Estimates for ideal, clean interfaces

## PaN (100) [Fm-3m]/PtTe (0001) [R-3m]
estimated r2SCAN+rVV10 results
work of separation: 1.8 J/m²

## BaAg5 (10-10) [P6/mmm]/WN (10-10) [P-6m2]
estimated r2SCAN+rVV10 results
work of separation: 1.7 J/m²

## Ti3AlC2 (0001) [P6_3/mmc]/Tl (10-11) [P6_3/mmc]
estimated r2SCAN+rVV10 results
work of separation: 2.3 J/m²

## Sn (100) [I4_1/amd]/TiN (100) [Fm-3m]
estimated r2SCAN+rVV10 results
work of separation: 1 J/m²

## RuO2 (101) [P4_2/mnm]/PbI2 (0001) [P6_3mc]
estimated r2SCAN+rVV10 results
remark: this method failed a lab check: work of separation
work of separation: 0.3 J/m²

## Be (0001)–BeO (11−20) interface
estimated r2SCAN+rVV10 results
remark: this method failed a lab check: a work of adhesion's change between two substrates
work of separation: 0.6 J/m²

## Y5Ge3 (10-10) [P6_3/mcm]/GeO2 (110) [P4_2/mnm]
estimated r2SCAN+rVV10 results
remark: this method failed a lab check: work of separation
work of separation: 2.8 J/m²

## Co2FeAl (100) [Fm-3m]/Ni2In3 (01-11) [P-3m1]
estimated r2SCAN+rVV10 results
work of separation: 2.7 J/m²